Rough figures, taken from calculations and perturbed at random.

With exchange and correlation described by approximate DFT-HSE06, the E_m (3D) for diffusion of the O_S-Va_S complex in zinc(II) sulfide (F-43m, zinc-blende, q = +2) is about 2.5 eV.
Approximate DFT-r2SCAN predicts the band offset shift (In₀.₅Al₀.₅P − In₀.₅Ga₀.₅P) for arsenic occupying the phosphorus site at the boundary between the In₀.₅Al₀.₅P layer and the underlying In₀.₅Ga₀.₅P(001) (0.78×10¹⁴ cm⁻²) to be -0.01 eV.
Approximate r2SCAN (Ansatz, on a learned potential's structure, mesh ang: 24, spin orbit: True) puts the per-defect segregation energy for the Si-doped W Σ3(112) GB (substitution at the open site) at 0.08 eV.
In the case of the Sb_Si point defect with 5 Ti, 1 Ge and 1 Si neighbours in amorphous Ti₀.₅₀(Si,Ge)0.50 at its contact with the Si₀.₅Ge₀.₅ substrate (site 4 of sample 3), the E_seg relative to the bulk from approximate HSE06 with spin–orbit coupling is about -1.04 eV.
